Within ML-r2SCAN, monoclinic GaB₃N₄ in Pm, no. 6 is found to have a r2SCAN-calculated ε_inf of 4.6. hexagonal LaMnAl₁₁O₁₉ in P6₃mc, no. 186 was studied in ML-HSE06, on the structure from r2SCAN+U, where its ε_inf equals 3.2.